Estimates from a network trained on simulations for real and hypothetical materials.

| Crystal | Space group | System | Functional | Remark | Result |
|---|---|---|---|---|---|
| CuInHfTe2S | No. 46 | - | ML-r²SCAN | - | bulk modulus B 34.2 GPa |
| BaCdSb2As2O12 | No. 149 | absolute temperature 300 K | ML-r²SCAN | - | isotopically pure κ_ph 6.1 W m-1 K-1 |
| BaBiO(PO4) | P-1 | - | ML-r²SCAN | without LO-TO splitting | highest optical phonon frequency at Γ 1055 cm⁻¹ |
| CsAgSiF6 | P312 | - | ML-r²SCAN | - | m_e* 0.66 m_e |